Surrogate-model predictions

1. LaMg2(111) on Ge(111): ML-predicted r²SCAN+rVV10 (remark: this method failed a lab check: work of separation) separation work 2.41 J m⁻²
2. WC(10-10) on AlAs(100): ML-predicted r²SCAN+rVV10 (remark: this method failed a lab check: work of separation) separation work 2.29 J m⁻²
3. PaN(100) on SrPd5(10-10): ML-predicted r²SCAN+rVV10 separation work 4.07 J m⁻²
4. YPt2(110) on V3B2(100): ML-predicted r²SCAN+rVV10 separation work 4.31 J m⁻²
5. C2/m CuAl(001) on Fm-3m RbF(100): ML-predicted r²SCAN+rVV10 (remark: this method failed a lab check: work of separation) separation work 0.68 J m⁻²
6. HfO2(100) (polar orthorhombic hafnia type)/Tl(0001) interface: ML-predicted r²SCAN+rVV10 (remark: this method failed a lab check: a work of adhesion's change between two substrates) ideal work of separation (W_sep) 0.54 J m⁻²
7. CoGa3(111) on Zr2InN(0001): ML-predicted r²SCAN+rVV10 separation work 3.65 J m⁻²
8. shcherbinaite-structured V2O5(001)/In(101) interface: ML-predicted r²SCAN+rVV10 (remark: this method failed a lab check: a work of adhesion's change between two substrates) ideal work of separation (W_sep) 0.85 J m⁻²
9. Ti3Se4(10-10) on InGaN2(010) [wurtzite (10-10)]: ML-predicted r²SCAN+rVV10 (remark: this method failed a lab check: work of separation) separation work 1.56 J m⁻²
10. Os(0001) on HfIr3(100): ML-predicted r²SCAN+rVV10 separation work 5.83 J m⁻²
11. Ta5N6(0001) on OsP2(010): ML-predicted r²SCAN+rVV10 (remark: this method failed a lab check: work of separation) separation work 2.91 J m⁻²
12. R-3c Ni3C(10-14) on Pm-3m ZrIr3(110): ML-predicted r²SCAN+rVV10 separation work 4.59 J m⁻²
13. YCu5(11-21) on Te(10-10): ML-predicted r²SCAN+rVV10 (remark: this method failed a lab check: work of separation) separation work 1.89 J m⁻²
14. Au(110) on Li2S(111): ML-predicted r²SCAN+rVV10 (remark: this method failed a lab check: work of separation) separation work 0.79 J m⁻²
15. InGaN2(100) [wurtzite (11-20)] on KMgH3(110): ML-predicted r²SCAN+rVV10 separation work 1.38 J m⁻²
16. Ir(111) on W2C(101): ML-predicted r²SCAN+rVV10 separation work 4.96 J m⁻²
17. NbSb2(10-1) on ZnSiO3(100): ML-predicted r²SCAN+rVV10 (remark: this method failed a lab check: work of separation) separation work 0.59 J m⁻²
18. Fd-3m CoAl2O4(100) on P63/mmc CuAlO2(10-10): ML-predicted r²SCAN+rVV10 separation work 1.46 J m⁻²
19. YbIn(111) on ZrSi(010): ML-predicted r²SCAN+rVV10 separation work 1.99 J m⁻²
20. hexagonal NbN(10-10) on cubic CdSe(100): ML-predicted r²SCAN+rVV10 (remark: this method failed a lab check: work of separation) separation work 0.47 J m⁻²
21. wolframite-structured MgWO4(−111)/Zn(0001) interface: ML-predicted r²SCAN+rVV10 (remark: this method failed a lab check: a work of adhesion's change between two substrates) ideal work of separation (W_sep) 0.38 J m⁻²
22. Ti(0001) on Ac(111): ML-predicted r²SCAN+rVV10 separation work 2.59 J m⁻²
23. TbMg(100) on SiS2(010): ML-predicted r²SCAN+rVV10 (remark: this method failed a lab check: work of separation) separation work 2.35 J m⁻²
24. hexagonal CdS(0001)B on Bi2Se3(0001): ML-predicted r²SCAN+rVV10 separation work 0.34 J m⁻²